# Surrogate-model predictions for materials that may not exist (not first-principles results)

Q: What does ML-DFT (r2SCAN) give for IrRh₉Ti₂ (C2/m)?
A: The enthalpy of formation is -0.44 eV atom⁻¹.

Task: estimate the ML-r2SCAN+rVV10 with HSE06 band edges result for P63/mmc Mg(0001) on I4/mmm Li2CN2(101) (remark: this method failed a lab check).
Answer: electron barrier height 2.12 eV

Task: estimate the ML-DFT (r2SCAN) result for amorphous Si₀.₇₂Ti₀.₁₈Y₀.₀₅La₀.₀₅OxNy (N/(N+O) = 0.06) (remark: a learned potential made the glass).
Answer: predicted electronic band gap taking tail states into account 2.78 eV

Task: estimate the ML-r2SCAN and HSE06 result for Sc3IrO7 (C2221).
Answer: ε_∞ 5.63

Q: What does ML-r2SCAN+rVV10 give for Pnma Ca2SiO4(100) on Pm-3m RbHgF3(100) (remark: this method failed a lab check)?
A: The work per unit area to separate the interface into two free surfaces is 1.72 J/m^2.

Q: What does ML-DFT (r2SCAN) give for Cl-doped Mo at 600 K?
A: The Gibbs energy of GB segregation is -2.25 eV.

Q: What does ML-DFT (r2SCAN) give for the NaO₆OsY₂ (113̄) surface (P2₁/c) (from the bulk band edges)?
A: The ionisation energy is 4.99 eV.

Task: estimate the ML-r2SCAN+rVV10 result for the GaInN₂O₄Zn₄ (001) surface (I4/mmm).
Answer: surface energy 0.96 J/m^2

Q: What does ML-DFT (r2SCAN) give for CoAg3 (P4/mmm)?
A: The enthalpy of formation is 0.18 eV atom⁻¹.

Task: estimate the ML-r2SCAN+rVV10 result for Cu2CdPb2O4 (Pmn21).
Answer: enthalpy of formation -0.98 eV atom⁻¹

Task: estimate the ML-DFT (r2SCAN) result for the Ca₃Au/CdSe(101̄0) interface.
Answer: γ_int -2.76 J/m^2

Q: What does ML-HSE06 + SOC give for the MgSe₁₋ₓTeₓ (x = 0.8125)/HgₓCd₁₋ₓTe (x = 0.6875) heterojunction on CdTe(110) (remark: this method failed a lab check)?
A: The conduction band offset of Hg₀.₆₈₇₅Cd₀.₃₁₂₅Te with respect to MgSe₀.₁₈₇₅Te₀.₈₁₂₅ is -1.50 eV.

Task: estimate the ML-r2SCAN+rVV10 with HSE06 band edges result for CdBr₂(0001) [4H polytype]/Cr₂O₃(0001).
Answer: valence band offset of CdBr₂ with respect to Cr₂O₃ -1.82 eV

Q: What does ML-DFT (r2SCAN) give for a neutral oxygen-site vacancy (V_O) in Nb₂O₁₁S₂ (Pmn2₁) (under oxygen-rich conditions)?
A: The formation enthalpy is 2.14 eV.

Task: estimate the ML-DFT (r2SCAN) result for Th7Nb6Cr3Co3Mo3 (Immm).
Answer: ħω_p 2.36 eV

Q: What does ML-DFT (r2SCAN) give for the Al₃C₃La (101̄0) surface (P6₃mc)?
A: The ionisation energy is 3.46 eV.

Q: What does ML-DFT (r2SCAN) give for ordered Sc₂Te₀.₇₅Se₀.₂₅ (Pmmm)?
A: The predicted energy gap is 0.00 eV.

Task: estimate the ML-r2SCAN+rVV10 result for CsLaGeS4 (P21/m).
Answer: predicted energy gap 2.72 eV

Q: What does ML-r2SCAN+rVV10 give for CdMg₃Se₆Zn₂ (R3̄c)?
A: The enthalpy of formation is -1.07 eV atom⁻¹.

Q: What does ML-DFT (r2SCAN) give for the Gd₂Nb₃O₃₇Sn₁₄ (110) surface (C222₁)?
A: The ionisation energy is 4.70 eV.

Task: estimate the ML-r2SCAN+rVV10 result for a film of MgTe₂O₅(110) on InBr(010) (remark: this method failed a lab check).
Answer: work per unit area to separate the interface into two free surfaces 0.39 J/m^2

Task: estimate the ML-DFT (r2SCAN) result for C₁₂La₃N₂₀Y (P1̄).
Answer: hole mass 5.7 m0

Q: What does ML-DFT (r2SCAN) give for Cl₃CoK (R3m)?
A: The ε_∞ is 3.21.

Task: estimate the ML-DFT (r2SCAN) result for BiIn₂S₆Tl₃ (C2/m).
Answer: m_e* 0.262 m0